Machine-learning estimates, not calculations

compound; functional; work of separation [J/m²]
ScAl3(110)/Ti3InN(110) junction; ML-predicted r2SCAN+rVV10; 4.26